Crystal; Symmetry; Functional; Formation energy [eV atom⁻¹]
Ba₁₀Si₆F; No. 121; ML-r²SCAN; -0.7
TlLuW₂O₈; No. 15; ML-r²SCAN; -2.6
TiIr₅Pd₂; No. 139; ML-r²SCAN; -0.3
U₈NbMo₂Tc; No. 47; ML-r²SCAN+rVV10; 0.0
BaZnCuAl₂; No. 160; ML-r²SCAN; -0.2
SnIr₂O₆; No. 41; ML-HSE; -1.1
KInW₄O₁₄; No. 221; ML-r²SCAN; -2.2
Ti₂CO₂; No. 58; ML-r²SCAN+rVV10; -2.3
Ba₃Na₆HfCo₃O₁₄; No. 1; ML-r²SCAN+U+rVV10; -2.0
Zn₅TeS₄; No. 119; ML-r²SCAN; -0.9
IrPdRu₃Rh; No. 123; ML-r²SCAN; 0.0
La₈Ga₂Al; No. 71; ML-r²SCAN; -0.3
NbReSi; No. 189; ML-r²SCAN; -0.5
LiAgMg2Cr2O6(OH)2; P1; ML-r²SCAN+D4; -2.0
Zr₆AlZn₃Ga₆Pt₆; No. 10; ML-r²SCAN; -0.9
Sc₄AuIn₃; No. 123; ML-r²SCAN; -0.6